Estimated by a model fitted to DFT

ML-estimated r2SCAN+rVV10 gives rhombohedral zinc hexafluorostannate (011̄2) with a hexagonal manganese arsenide (101̄0) overlayer (remark: this method failed a lab check: work of separation) an ideal work of separation (W_sep) of 0.58 J/m2. ML-estimated r2SCAN+rVV10 predicts that tetragonal silver aluminum telluride (101) with an orthorhombic potassium peroxide (010) overlayer has an ideal work of separation (W_sep) of 0.37 J/m2.